compound & symmetry & functional & remark & result \\
\hline
RbPHS3 & C2/m & ML-r2SCAN+rVV10 & - & incompressibility 16 GPa \\
In0.5Al0.125Ga0.375As0.6875P0.3125/Al0.25Ga0.75As0.5Sb0.5 on InP(001) & - & ML-HSE06 + spin-orbit coupling & this method failed a lab check & conduction band step from In0.5Al0.125Ga0.375As0.6875P0.3125 to Al0.25Ga0.75As0.5Sb0.5 0.4 eV \\
Sc3SiS2 & P-3m1 & ML-HSE06 hybrid DFT & - & predicted band gap 0.0 eV \\
MgNi2P & Fm-3m & ML-r2SCAN, quasi-harmonic to first order & - & direction-averaged linear expansion coefficient αL(300 K) computed with the r2SCAN functional 21 ppm/°C \\
BaGe4O9 & P321 & ML-r2SCAN meta-GGA & - & average linear thermal expansivity at T = 300 K 5 ppm/°C \\
La8O8Te3Se & P4/mmm & ML-r2SCAN meta-GGA & - & incompressibility 70 GPa \\
Zr0.55B0.18N0.27 glass & - & ML-r2SCAN meta-GGA & a learned potential made the glass; the modulus is about 15% above a fully relaxed glass's & elastic modulus (E) 169 GPa \\
GdAlF6 & R-3 & ML-r2SCAN meta-GGA & - & predicted band gap 6.3 eV \\
Ba in W at 400 K & - & ML-r2SCAN meta-GGA & - & intergranular segregation free energy -3.0 eV \\
GaP(110) covered by RhGa & - & ML-r2SCAN meta-GGA & - & interface energy per unit area 1.0 J/m2 \\
Rh2Ir7Pt & P-1 & ML-r2SCAN meta-GGA & - & ωp 7.4 eV \\
Y2AlCl2(110) surface & I4/mmm & ML-r2SCAN meta-GGA & - & vacuum work function 3.2 eV \\
NaTlO2(10-14)/SiGe(110) stack & - & ML-r2SCAN+rVV10 & this method failed a lab check & work of separation W_sep 2.2 J/m2 \\
NaLiRhO3(20-1) surface & C2/m & ML-r2SCAN meta-GGA & - & vacuum work function 3.6 eV \\
amorphous Fe21B59Ta20 & - & ML-r2SCAN meta-GGA & a learned potential made the glass; the modulus is about 15% above a fully relaxed glass's & elastic modulus (E) 257 GPa \\
CaZr(BO3)2 & R-3 & ML-r2SCAN meta-GGA & without LO-TO splitting & maximum zone-center phonon frequency (no LO-TO splitting) 1235 cm⁻¹ \\